Crystal & Space group & System & Method & Remark & Result \\
\hline
rhombohedral MgSb₂S₄ & No. 166 & - & ML-r2SCAN and r2SCAN+rVV10 & - & low-frequency dielectric constant 69 \\
trigonal B₇GaTi₄ & No. 164 & - & ML-r2SCAN meta-GGA & - & bulk modulus B 218 GPa \\
hexagonal La₅TaTiPdS & No. 189 & - & ML-r2SCAN meta-GGA & - & ħω_p 2.07 eV \\
interface between Ba₃Cu and amorphous SiO₂ & - & - & ML-r2SCAN meta-GGA & a learned potential made the glass; this method failed a lab check & effective work function (EWF) 2.82 eV \\
amorphous La63Ir37 oxide & - & - & ML-r2SCAN with HSE06's shift & a learned potential made the glass; this method failed a lab check & estimated E_Tauc 3.64 eV \\
orthorhombic Rh₅Ga₆(001) surface & No. 71 & - & ML-r2SCAN meta-GGA & - & E_vac − E_F 4.58 eV \\
a-TaAlWON (17.9 at.% Ta, 10.8 at.% Al, 5.1 at.% W, 46.4 at.% O and 19.9 at.% N) & - & - & ML-r2SCAN+rVV10 & a learned potential made the glass & density 7.18 g/cm3 \\
rhombohedral RbHoS₂ (0001)/orthorhombic ZrO₂ (210) heterointerface & - & - & ML-r2SCAN+rVV10 with HSE06 band edges & 4f levels left out & VBM of the film relative to the substrate 4.46 eV \\
a-AlSiYON (21.9 at.% Al, 10.2 at.% Si, 7.1 at.% Y, 54.7 at.% O and 6.1 at.% N) & - & - & ML-r2SCAN with HSE06's shift & a learned potential made the glass; this method failed a lab check & estimated E_Tauc 5.50 eV \\
Mo & - & isolated Zn impurity & ML-r2SCAN meta-GGA & - & enthalpy of dissolution of the solute from its elemental form 0.47 eV \\
Ta5Ir3O & P63/mcm & (10-11) surface & ML-r2SCAN meta-GGA & - & E_vac − E_F 4.24 eV \\
cubic Rb₃SbSe₃(110) surface & No. 198 & - & ML-rev-vdW-DF2 & - & surface energy σ 0.24 J m-2 \\